Surrogate-model predictions

Q: What does surrogate r2SCAN+rVV10 give for P-62m Pd2Si(11-21) on F-43m ScNiBi(110) (remark: this method failed a lab check: work of separation)?
A: The W_sep is 2.2 J/m^2.

Task: estimate the surrogate r2SCAN+rVV10 result for Fm-3m Ir2P(110) on Cmcm BaPd(010).
Answer: W_sep 1.69 J/m^2

Q: What does surrogate r2SCAN+rVV10 give for an orthorhombic CaAg(001)/rhombohedral RbTmO2(10-11) junction (remark: this method failed a lab check: work of separation)?
A: The W_sep is 1.01 J/m^2.

Q: What does surrogate r2SCAN+rVV10 give for a trigonal Zr5Te6(10-11)/tetragonal Ba2ZrO4(001) junction (remark: this method failed a lab check: work of separation)?
A: The W_sep is 0.55 J/m^2.

Task: estimate the surrogate r2SCAN+rVV10 result for an orthorhombic SrNbO3(100)/orthorhombic La2TiO5(001) junction (remark: this method failed a lab check: work of separation).
Answer: W_sep 1.89 J/m^2

Q: What does surrogate r2SCAN+rVV10 give for a CsCl-type NdHg(100)/cubic HoTl(100) junction?
A: The W_sep is 3.05 J/m^2.

Task: estimate the surrogate r2SCAN+rVV10 result for a cubic LaRh2(110)/α-CdP2(100) junction (remark: this method failed a lab check: work of separation).
Answer: W_sep 2.15 J/m^2

Q: What does surrogate r2SCAN+rVV10 give for a tetragonal InGaP2(112) [zincblende (110)]/cubic Ca3BiN(110) junction?
A: The W_sep is 0.89 J/m^2.

Q: What does surrogate r2SCAN+rVV10 give for a NaTl-type LiGa(100)/A15 Nb3Te(110) junction?
A: The W_sep is 3.32 J/m^2.

Q: What does surrogate r2SCAN+rVV10 give for P21/c Co2Al9(001) on Pnnm PtGe2(110)?
A: The W_sep is 2.25 J/m^2.

Task: estimate the surrogate r2SCAN+rVV10 result for a L12 ScRh3(111)/cubic Na2Se(111) junction (remark: this method failed a lab check: work of separation).
Answer: W_sep 0.71 J/m^2

Task: estimate the surrogate r2SCAN+rVV10 result for a cubic Ca(110)/tetragonal TiGa3(001) junction.
Answer: W_sep 1.81 J/m^2

Q: What does surrogate r2SCAN+rVV10 give for a tetragonal YSi2(001)/trigonal SrMg2N2(10-11) junction (remark: this method failed a lab check: work of separation)?
A: The W_sep is 1.16 J/m^2.

Q: What does surrogate r2SCAN+rVV10 give for a tetragonal Zr2Si(211)/tetragonal NdOBr(001) junction (remark: this method failed a lab check: work of separation)?
A: The W_sep is 0.52 J/m^2.

Task: estimate the surrogate r2SCAN+rVV10 result for I4/mmm Sr2TiO4(001) on P21/c NdSe2(100).
Answer: W_sep 0.57 J/m^2

Q: What does surrogate r2SCAN+rVV10 give for an orthorhombic CuSbS2(001)/fergusonite GdNbO4(010) junction?
A: The W_sep is 0.32 J/m^2.